Estimates, from a fitted model

# ML-estimated Debye characteristic temperature [kelvin]; ML-estimated polycrystalline bulk modulus [GPa]; ML-estimated point of fusion [kelvins]
TaRh2B2: 328 280 2000
CeCl4Ni: 219 37 960
GaCuBi2: 141 51 530
LaPt3O: 241 170 1900
NaZn0.09Cu2.91Ru4O12 (space group Im-3): 530 230 1400
Rb2Ce2In4Hg7: 129 38 880
Ti9Cr3GeB6: 683 190 2100
Hf0.6Zr0.4Os2: 320 290 3000